Surrogate-model predictions

crystal; theory; remark; ideal work of separation [J/m2]
Al4CO4 (010) covered by CaAg (010); estimated r2SCAN+rVV10; this method failed a lab check: work of separation; 0.93